Ga<sub>5</sub>NaS<sub>8</sub> in Cmc2<sub>1</sub> by ML-HSE06 hybrid DFT -> estimated electronic band gap 2.96 eV
VAg<sub>3</sub>Se<sub>2</sub>S<sub>2</sub> in C2 by ML-G0W0 with spin-orbit coupling -> estimated electronic band gap 1.32 eV